To the reader: each result here is what a machine-learned model estimates the named functional would give, not a calculation or measurement. Some random noise has been added.

Our ML-predicted r2SCAN estimate of the separation energy per unit area (after relaxation, impurity kept on the side that minimizes the energy) for the Pd(001)/tetragonal zirconia-type ZrO2(101) interface with an amount of S equivalent to 1/2 ML (remark: not checked against measurements) is 0.1 J/m2.
The ML-predicted r2SCAN+rVV10 prediction for the work of separation (relaxed, with the impurity staying on whichever surface gives the lower energy) of ζ-Fe2N-type Mo2C(111) covered first with C at 10.2 atoms per nm² and then with TiN(001) (remark: this method has passed no lab check, and failed one on pairs that react) is about 1.18 J/m².
The work of separation (relaxed separated slabs minus the joined interface, per unit area, with the impurity on its preferred side) for Ni(001)/Al2O3(11-20) (corundum structure) with 2.8e14 H atoms per square centimetre between film and substrate (remark: this method failed a lab check: a work of adhesion's change between two substrates), according to ML-predicted r2SCAN+rVV10, is 1.63 J/m².
Using ML-predicted r2SCAN, we find that the separation energy per unit area (after relaxation, impurity kept on the side that minimizes the energy) for a film of Re(0001) on baddeleyite-type ZrO2(-111) with 10.5 atoms of Cr per square nanometre at the interface (remark: not checked against measurements) is about 2.0 J/m².
In the case of the Ag(111)/HfO2(001) (baddeleyite structure) interface with 12.0 atoms/nm² of S (remark: this method failed a lab check: a work of adhesion's change between two substrates), the relaxed work of separation from ML-predicted r2SCAN+rVV10 is 0.5 J/m2.
In this work, the relaxed work of separation (cost per unit area of detaching the film, with the impurity on the more favourable face) for an overlayer of Ni(001) on MgGa2O4(001) (spinel structure) with Zr at 13.0 atoms per nm² at the buried interface (remark: not checked against measurements) at the ML-predicted r2SCAN level is 1.68 J/m2.
Next is Co(0001) bonded to zircon-type ScPO4(100) with 2.6 H atoms per square nanometre in between (remark: this method failed a lab check: a work of adhesion's change between two substrates), where ML-predicted r2SCAN+rVV10 puts the interfacial work of separation (both surfaces relaxed, impurity retained by the one that binds it more strongly) at 0.69 J/m².
In the case of a layer of Rh(111) on a substrate of rutile-type OsO2(101) with F at 4.1 atoms per nm² sandwiched between them (remark: this method has passed no lab check, and failed one on pairs that react), the relaxed work of separation from ML-predicted r2SCAN+rVV10 is 1.4 J/m2.
Using ML-predicted r2SCAN+rVV10, we find that the work of adhesion (energy per area to part the interface into relaxed surfaces, leaving the impurity where the energy is lower) for the interface between Al3Sc(111) and SiO2(001) (α-cristobalite structure) containing 8.3 atoms/nm² of N (remark: this method failed a lab check: a work of adhesion's change between two substrates) is 2.3 J/m2.
Using ML-predicted r2SCAN+rVV10, we find that the relaxed separation work (lower of the values for leaving the impurity on the film or on the substrate) for the Ba(110)/TiC(110) (rock salt structure) stack with 7.6e14 Si atoms per square centimetre between the layers (remark: this method has passed no lab check, and failed one on pairs that react) is about 1.77 J/m2.
What does ML-predicted r2SCAN give for the relaxed work of separation of an overlayer of Ag(111) on Ca-ended CaSnO3(010) (orthorhombic perovskite structure) with 1.2e15 Si atoms per square centimetre at the buried interface (remark: not checked against measurements)? 1.39 J/m².
